Estimated by a model fitted to DFT

Q: What does estimated r2SCAN give for the interstitial Cu atom, q = +3 in rutile SnO2?
A: The kinetic barrier to long-range diffusion is 0.43 eV.